Neural-network predictions for known or invented materials:

At the ML-r2SCAN+rVV10 level, Zn$_{6}$SnBi$_{2}$ (space group C2/m, monoclinic) shows a width of hyperbolic range of 0.00 eV.
At the ML-r2SCAN+rVV10 with HSE06 band edges level, Te on Zn's site in HgZnTe2 (space group Pmn21) (in the growth that favours it most) (remark: further charges may be stable) shows a formation energy with Fermi level at valence band top (charge +2) of 1.2 eV.
According to ML-r2SCAN+rVV10, CeGaP$_{4}$Se$_{2}$S$_{6}$ (space group Pmc2$_{1}$, orthorhombic) has a minimum lattice thermal conductivity of 0.48 W/(m K).
According to ML-r²SCAN, Zr$_{4}$HfIn$_{3}$ (space group P4/mmm, tetragonal) has a Poisson ratio of 0.32.